Au alloyed with Sc (T = 600 K) by ML-r²SCAN → GB segregation free energy -0.16 eV
R-3m NaLuS2(10-14) on I-42d MgGeAs2(110) by ML-r²SCAN+rVV10 with HSE06 band edges → VBO (NaLuS2 − MgGeAs2) -1.51 eV
Fr2MnV2O7 in C2/c, (10-1) surface by ML-r²SCAN+rVV10 → valence band maximum below the vacuum level 3.85 eV
Ca7Al2 intermetallic in I4/mmm by ML-LDA → estimated band-gap energy 0.00 eV